Estimated by a model fitted to DFT

compound; functional; remark; result
ZnF2(100) [P4_2/mnm] on top of BaHCl(001) [P4/nmm]; ML-r²SCAN+rVV10; -; work of interfacial separation 0.4 J/m2
GeO2(100) [P4_2/mnm] on top of BP(100) [F-43m]; ML-r²SCAN+rVV10; -; work of interfacial separation 2.8 J/m2
LaMg(110) [Pm-3m] on top of Ca3VN3(001) [Cmcm]; ML-r²SCAN+rVV10; this method failed a lab check: work of separation; work of interfacial separation 1.6 J/m2
WSi2(001) [I4/mmm] on top of Sc3InN(110) [Pm-3m]; ML-r²SCAN+rVV10; -; work of interfacial separation 2.8 J/m2
HfTe2(0001) [P-3m1] on top of LaMg3(111) [Fm-3m]; ML-r²SCAN+rVV10; -; work of interfacial separation 1.2 J/m2
Cu3Au(100) [Pm-3m] on top of Al(100) [Fm-3m]; ML-r²SCAN+rVV10; -; work of interfacial separation 3.4 J/m2
TaN(10-10) [P-6m2] on top of CuSbS2(001) [Pnma]; ML-r²SCAN+rVV10; this method failed a lab check: work of separation; work of interfacial separation 0.7 J/m2
MoP(10-10) [P-6m2] on top of Ru2Si(010) [Pnma]; ML-r²SCAN+rVV10; -; work of interfacial separation 3.7 J/m2
Pd(001) on Ga2O3(010) (β-gallia structure); ML-r²SCAN+rVV10; this method failed a lab check: a work of adhesion's change between two substrates; work of separation (WoS) 1.8 J/m2
Si3Ge(112) [P-4m2] [diamond structure (110)] on top of Bi2In4S9(001) [P2_1/m]; ML-r²SCAN+rVV10; -; work of interfacial separation 1.7 J/m2
Re(0001) [P6_3/mmc] on top of NiSi(001) [Pnma]; ML-r²SCAN+rVV10; -; work of interfacial separation 4.2 J/m2
Ir(111) [Fm-3m] on top of CsCl(110) [Pm-3m]; ML-r²SCAN+rVV10; this method failed a lab check: work of separation; work of interfacial separation 0.7 J/m2
TlBr(100) [Pm-3m] on top of WS2(0001) [P6_3/mmc]; ML-r²SCAN+rVV10; -; work of interfacial separation 0.2 J/m2
Cu3Au(110) [Pm-3m] on top of Dy2O3(110) [Ia-3]; ML-r²SCAN+rVV10; this method failed a lab check: work of separation; work of interfacial separation 1.6 J/m2
YP(100) [Fm-3m] on top of CaMg2Bi2(0001) [P-3m1]; ML-r²SCAN+rVV10; this method failed a lab check: work of separation; work of interfacial separation 1.1 J/m2
Cu2HgSiTe4(001) [I-42m] on top of Bi2O2Se(101) [I4/mmm]; ML-r²SCAN+rVV10; -; work of interfacial separation 0.5 J/m2
Os(0001)/AlF3(10−10) interface; ML-r²SCAN+rVV10; this method failed a lab check: a work of adhesion's change between two substrates; work of separation (WoS) 0.3 J/m2
P-31c Ti6O(0001) on Fm-3m YSb(100); ML-r²SCAN+rVV10; -; work of interfacial separation 2.3 J/m2
Ta5Ge3(110) [I4/mcm] on top of GaAsO4(01-12) [P3_121]; ML-r²SCAN+rVV10; this method failed a lab check: work of separation; work of interfacial separation 3.3 J/m2
Pt2Si3(0001) [P6_3/mmc] on top of CuAu(001) [P4/mmm]; ML-r²SCAN+rVV10; -; work of interfacial separation 3.2 J/m2
PtAl(111) [P2_13] on top of AuSn(0001) [P6_3/mmc]; ML-r²SCAN+rVV10; -; work of interfacial separation 2.5 J/m2
V3Si(100) [Pm-3n] on top of AlTi4N3(0001) [P6_3/mmc]; ML-r²SCAN+rVV10; -; work of interfacial separation 4.6 J/m2
Re(0001) [P6_3/mmc] on top of LaPt2(110) [Fd-3m]; ML-r²SCAN+rVV10; -; work of interfacial separation 3.4 J/m2
Zr(0001) [P6_3/mmc] on top of RbSmO2(10-14) [R-3m]; ML-r²SCAN+rVV10; this method failed a lab check: work of separation; work of interfacial separation 1.4 J/m2